# Output of a DFT surrogate (not simulated directly)

[ML-DFT (r2SCAN)] Hf8 Rh3 Ru3 Zr6 (P3m1): Young's modulus E = 138 GPa
[ML-r2SCAN+rVV10] Ca(IO3)2 (P21/c): Young's modulus E = 53 GPa
[ML-DFT (r2SCAN)] Ba3 In1 Si3 (Imm2): Young's modulus E = 62 GPa
[ML-DFT (r2SCAN)] Cu3 Ge2 Hf2 Ni1 (P3m1): Young's modulus E = 197 GPa
[ML-DFT (r2SCAN)] Zr5In2N3 (R-3m): Young's modulus E = 248 GPa
[ML-DFT (r2SCAN)] Cu8 Ga2 Ni1 (Immm): Young's modulus E = 132 GPa
[ML-DFT (PBEsol)] Al1 Co2 Zr1 (Cmcm): Young's modulus E = 207 GPa
[ML-r2SCAN+rVV10] Np1 Pb1 Rb2 S4 (P2/m): Young's modulus E = 55 GPa
[ML-DFT (r2SCAN)] Ag2 Ge1 Mg1 Se4 (I-42m): Young's modulus E = 37.6 GPa
[ML-r2SCAN+rVV10] Bi1 Sc1 Te3 (R3m): Young's modulus E = 48.0 GPa
[ML-DFT (r2SCAN)] O7 Sr2 Ta2 (C2/m): Young's modulus E = 66 GPa
[ML-DFT (r2SCAN)] BaReO3 (R-3m): Young's modulus E = 171 GPa
[ML-r2SCAN+U] KVO(PO4) (P4/n): Young's modulus E = 75 GPa
[ML-DFT (r2SCAN)] Al3 Cu1 P8 (R3m): Young's modulus E = 130 GPa
[ML-r2SCAN+rVV10] Bi2Te2S (R3m): Young's modulus E = 46.6 GPa
[ML-DFT (PBEsol)] Ge3 H15 V11 Y2 (Pm): Young's modulus E = 183 GPa
[ML-DFT (r2SCAN)] F1 Mg1 Na1 O4 Se1 (C2/c): Young's modulus E = 88 GPa
[ML-DFT (r2SCAN)] Au1 Cu1 Se1 (Pnma): Young's modulus E = 33.7 GPa
[ML-DFT (r2SCAN)] O12 Re2 Sr2 W1 (P-1): Young's modulus E = 44.2 GPa
[ML-DFT (r2SCAN)] Sc5AlGa4 (Imma): Young's modulus E = 96 GPa
[ML-DFT (r2SCAN)] Ca1 Ir1 Sc6 (C2/c): Young's modulus E = 66 GPa
[ML-DFT (r2SCAN)] H2 Na2 Te1 (C2/c): Young's modulus E = 22.2 GPa
[ML-DFT (r2SCAN)] ordered Hf₁.₅Ti₁.₅Bi (P-31m): Young's modulus E = 111 GPa
[ML-r2SCAN+rVV10] Ge1 S1 Th1 (I4/mmm): Young's modulus E = 165 GPa